Estimated by a model fitted to DFT

{"compound": "monoclinic HfO2", "space_group": "P21/c", "system": "Y on Hf's site next to interstitial Li", "method": "surrogate HSE06", "binding energy Eb (Fermi level in the middle of the gap, isolated defects minus complex) [eV]": 0.32}